Estimates for ideal, clean interfaces

1. FeB-type ZrGe(110) deposited on cubic Ar(100): estimated r²SCAN+rVV10 (remark: this method failed a lab check: work of separation) work of separation 0.14 J/m²
2. cubic LaRu2(111) deposited on trigonal SrSb2O6(11-20): estimated r²SCAN+rVV10 (remark: this method failed a lab check: work of separation) work of separation 3.07 J/m²
3. P3221 CaIr2P2(10-10) on Fm-3m SrS(100): estimated r²SCAN+rVV10 work of separation 0.93 J/m²
4. fcc Cu(111) deposited on hexagonal TiB2(0001): estimated r²SCAN+rVV10 work of separation 4.5 J/m²
5. Cmcm ZrSi2(010) on F-43m InAs(110): estimated r²SCAN+rVV10 (remark: this method failed a lab check: work of separation) work of separation 1.81 J/m²
6. B2 HoHg(100) deposited on cubic Laves phase LuIr2(110): estimated r²SCAN+rVV10 work of separation 4.09 J/m²
7. C2/m Pt3Si(11-1) on Pnma Ni2Si(001): estimated r²SCAN+rVV10 work of separation 3.73 J/m²
8. Pm-3m HoRh(111) on Im-3m Li(111): estimated r²SCAN+rVV10 work of separation 2.2 J/m²
9. Fe(110)/W2B(101) interface: estimated r²SCAN+rVV10 (remark: this method has passed no lab check, and failed one on pairs that react) work of separation 4.97 J/m²
10. Pnnm PtGe2(110) on I-42m Cu2CdSnTe4(001): estimated r²SCAN+rVV10 (remark: this method failed a lab check: work of separation) work of separation 0.77 J/m²
11. R-3m MoB2(01-12) on Pnnm OsAs2(010): estimated r²SCAN+rVV10 (remark: this method failed a lab check: work of separation) work of separation 2.31 J/m²
12. L12 VRh3(111) deposited on body-centered cubic Nb(110): estimated r²SCAN+rVV10 work of separation 5.06 J/m²
13. L12 TmIn3(110) deposited on orthorhombic perovskite LaCrO3(001): estimated r²SCAN+rVV10 (remark: this method failed a lab check: work of separation) work of separation 1.73 J/m²
14. B32 LiGa(110) deposited on monoclinic Ga4GeO8(001): estimated r²SCAN+rVV10 (remark: this method failed a lab check: work of separation) work of separation 1.8 J/m²
15. tetragonal TaO2(110) deposited on hcp Er(10-10): estimated r²SCAN+rVV10 work of separation 3.51 J/m²
16. Im-3m Ir3Ge7(100) on Pnma TiB(001): estimated r²SCAN+rVV10 work of separation 3.62 J/m²